Approximate values from a learned model for possibly hypothetical materials (not simulated directly).

MoMn2Ir [P1] by ML-r2SCAN meta-GGA → plasma frequency ω_p 2.2 eV
MnNi2BiSbSe4 [P63/mmc] by ML-r2SCAN+rVV10 → plasma frequency ω_p 2.5 eV
Re2OsC [P-6m2] by ML-r2SCAN meta-GGA → plasma frequency ω_p 5.3 eV
Y6PO12 [R-3] by ML-r2SCAN meta-GGA → plasma frequency ω_p 0.7 eV
Hf2Ti28C15O11 [P1] by ML-r2SCAN meta-GGA → plasma frequency ω_p 2.2 eV
Na2LiCN2 [P4/nmm] by ML-r2SCAN, from the Fermi surface → direction-averaged plasma frequency 2.7 eV
MgIrBr6 [C2] by ML-r2SCAN+rVV10 → plasma frequency ω_p 1.1 eV
V6Pd5Ru [Immm] by ML-r2SCAN meta-GGA → plasma frequency ω_p 3.3 eV
Mg3ZnGaSn2 [C2/m] by ML-r2SCAN meta-GGA → plasma frequency ω_p 5.6 eV
Ca2Sc2Sb2Rh [I4/mmm] by ML-r2SCAN meta-GGA → plasma frequency ω_p 2.3 eV
Sc5Zn2Au [I4/mcm] by ML-r2SCAN meta-GGA → plasma frequency ω_p 1.9 eV
Al3V4Zn3B20 [P3m1] by ML-r2SCAN meta-GGA → plasma frequency ω_p 3.2 eV
ErCuBC [P4/nmm] by ML-r2SCAN meta-GGA → plasma frequency ω_p 4.7 eV
Sc3La2Pt [P-3m1] by ML-r2SCAN meta-GGA → plasma frequency ω_p 2.5 eV
AlTi4N4 [I4/m] by ML-r2SCAN meta-GGA → plasma frequency ω_p 3.8 eV
TaV2Sn2C2 [I4/mmm] by ML-r2SCAN meta-GGA → plasma frequency ω_p 4.0 eV
Ru3Si4 [I4122] by ML-r2SCAN, from the Fermi surface → direction-averaged plasma frequency 2.2 eV
Nb6Co3Tc3Rh4 [Cm] by ML-r2SCAN meta-GGA → plasma frequency ω_p 2.5 eV
SrHfAs2 [R3m] by ML-r2SCAN meta-GGA → plasma frequency ω_p 1.7 eV
Rh2ZrGe [Cmcm] by ML-r2SCAN meta-GGA → plasma frequency ω_p 3.7 eV
MgIn22AgPt2 [C2/m] by ML-r2SCAN meta-GGA → plasma frequency ω_p 5.2 eV
Rh2MgZn2 [Cm] by ML-r2SCAN meta-GGA → plasma frequency ω_p 4.6 eV
Y5Sb2Te2 [Cmce] by ML-r2SCAN+rVV10 → plasma frequency ω_p 1.8 eV
Ca3PdPt [Pm-3m] by ML-r2SCAN+rVV10 → plasma frequency ω_p 3.5 eV